Machine-learning estimates (not simulated directly):

We ran ML-r²SCAN+rVV10 on Ta0.67B0.21Nb0.12O2.29 glass (remark: a learned potential made the glass) and found that its elastic modulus is 80 GPa.
We ran ML-r2SCAN on amorphous Cu76B12La12 (remark: a learned potential made the glass; the modulus is about 15% above a fully relaxed glass's) and found that its elastic modulus is 72 GPa.
We ran ML-r2SCAN on N11W89 glass (remark: a learned potential made the glass; the modulus is about 15% above a fully relaxed glass's) and found that its elastic modulus is 235 GPa.
When S40Sb27Se22Zr11 glass is calculated with ML-r²SCAN+rVV10 (remark: a learned potential made the glass), the elastic modulus is 24.6 GPa.
We ran ML-r²SCAN+rVV10 on Hf0.48Al0.36Sc0.16O1.74 glass (remark: a learned potential made the glass) and found that its elastic modulus is 150 GPa.
When Hf0.58Al0.26La0.16O1.79 glass is calculated with ML-r²SCAN+rVV10 (remark: a learned potential made the glass), the elastic modulus is 132 GPa.
We ran ML-r²SCAN+rVV10 on Ge5Sb56Zr39 glass (remark: a learned potential made the glass) and found that its elastic modulus is 65 GPa.
When Si0.63Ca0.22Al0.15O1.705 glass is calculated with ML-r²SCAN+rVV10 (remark: a learned potential made the glass), the elastic modulus is 71 GPa.
We ran ML-r²SCAN+rVV10 on As53Ge37Te10 glass (remark: a learned potential made the glass) and found that its elastic modulus is 41.9 GPa.
When Ge11S65W24 glass is calculated with ML-r²SCAN+rVV10 (remark: a learned potential made the glass), the elastic modulus is 32.6 GPa.
When amorphous Ca65Zr35 oxide is calculated with ML-r²SCAN+rVV10 (remark: a learned potential made the glass), the elastic modulus is 88 GPa.
We ran ML-r²SCAN+rVV10 on As23Ge30Se47 glass (remark: a learned potential made the glass) and found that its elastic modulus is 23.2 GPa.
When P0.6Sn0.25Si0.15O2.3 glass is calculated with ML-r²SCAN+rVV10 (remark: a learned potential made the glass), the elastic modulus is 62 GPa.
When Hf0.45Zr0.26Ti0.18Al0.11O1.945 glass is calculated with ML-r²SCAN+rVV10 (remark: a learned potential made the glass), the elastic modulus is 142 GPa.
We ran ML-r²SCAN+rVV10 on Ge24Sb5Se71 glass (remark: a learned potential made the glass) and found that its elastic modulus is 14.1 GPa.
We ran ML-r²SCAN+rVV10 on amorphous Si94Zr6 oxynitride with 59% N (remark: a learned potential made the glass) and found that its elastic modulus is 179 GPa.